ML-r2SCAN predicts that triclinic Sc4Sn10Bi14SeO (P-1) has a daylight through a 10 nm film of 14.8 %.